compound, symmetry, case, theory, remark, result
Tm/GaN(000-1) Schottky contact, -, -, ML-r²SCAN, -, areal energy density of the interface -3.40 J/m2
Ag5Sn6, C2/m, -, ML-r²SCAN, -, B0 63 GPa
monoclinic PrCu2Al, P21/c, -, ML-r²SCAN, -, elastic shear modulus 31.1 GPa
Ta2Te3S, Pm, -, ML-r²SCAN+rVV10, without LO-TO splitting, ω_max(Γ) 332 cm-1
Na3InP2, Ibam, -, ML-r²SCAN, -, "κL (avg., isotopically pure, 300 K, r2SCAN-BTE) 1.09 W/(m·K)"
amorphous Si0.96Al0.04O1.98, -, -, ML-HSE06, a learned potential made the glass, estimated bandgap with tail states 6.26 eV
monoclinic Zr3O5(O2), P21/c, -, ML-r²SCAN+rVV10, -, effective mass of electrons 2.14 mₑ
TiVCu, P4/nmm, -, ML-r²SCAN, -, E_f -0.07 eV per atom
amorphous Sb31Si6Se63, -, -, an ML model of a learned potential, -, ρ 4.80 g cm⁻³
MoGaAl, I4/m, -, ML-r²SCAN, -, elastic shear modulus 98 GPa
amorphous Co51Fe38Cr5B6, -, -, ML-r²SCAN, a learned potential made the glass, ρ 8.10 g cm⁻³
Tl7Pb5, Pmm2, -, ML-r²SCAN, -, estimated energy gap 0.00 eV
orthorhombic GdNiAl2, Cmcm, -, "ML-r²SCAN, quasi-harmonic to first order", -, r²SCAN orientation-averaged coefficient of linear thermal expansion at 300 K 10.1 ppm/K
orthorhombic TiNb8Ru7, Cmcm, -, ML-r²SCAN, -, orientation-averaged linear expansion coefficient α(300 K) 6.8 ppm/K
rhombohedral Ca4Ag2AuZn(01-12), R-3m, -, ML-r²SCAN, -, E_surf 0.69 J/m2
SrSn2Bi2O8, R3, -, ML-r²SCAN, -, effective mass of electrons 0.98 mₑ
SrTe, Fm-3m, "(110) surface, from the bulk band edges", ML-HSE06, -, ionisation energy 4.91 eV
triclinic Bi5HgS5(SbS3)4F3, P1, -, ML-optB86b-vdW, -, estimated energy gap 1.31 eV
LaSc3(BO3)4, C2/c, -, ML-r²SCAN, without LO-TO splitting, ω_max(Γ) 1349 cm-1
triclinic Nd12Al20O47S, P1, -, ML-r²SCAN, -, B0 182 GPa
cubic Y5Ru2Rh, P4332, -, ML-r²SCAN, -, intrinsic resistivity at 300 K 91 μΩ-cm
rhombohedral Sc2TiSnO6, R-3, "native Sc interstitial, optimal growth conditions for forming the defect", ML-r²SCAN with HSE06 band edges, further charges may be stable, ΔHf (EF = E_VBM + Eg/2) 3.18 eV
amorphous Al0.58Ta0.27La0.15O1.77, -, -, ML-r²SCAN, a learned potential made the glass, static relative permittivity εr 13.8
NiAl/ZnO(000-1) Schottky contact, -, -, ML-r²SCAN, -, areal energy density of the interface -1.85 J/m2
CaHf(AsO4)2, R3, (01-12) surface, ML-r²SCAN, -, E_surf 0.79 J/m2
P-3m1 NiTe2(0001)/Pnma Cs2S(101) interface, -, -, ML-r²SCAN+rVV10, this method failed a lab check, work of separation per unit area 0.33 J/m2
Mn2Ni2Bi2P2O13, Pc, -, ML-HSE06, -, high-frequency dielectric constant ε∞ 4.04
Au(001) on NbC(001) (rock salt structure), -, -, ML-r²SCAN+rVV10, this method failed a lab check, interface separation energy 1.95 J/m2
amorphous W71Fe12Mo17, -, -, ML-r²SCAN, a learned potential made the glass, ρ 16.12 g cm⁻³
cubic La2AuAs(111), Fm-3m, -, ML-r²SCAN, -, E_surf 0.80 J/m2
monoclinic FeTaO3, C2/m, -, ML-PBEsol, -, B0 136 GPa
monoclinic Sr2In2O5, C2/m, Fe atom occupying an In lattice site, ML-HSE06, further charges may be stable, (+1/0) charge transition level above the VBM 0.57 eV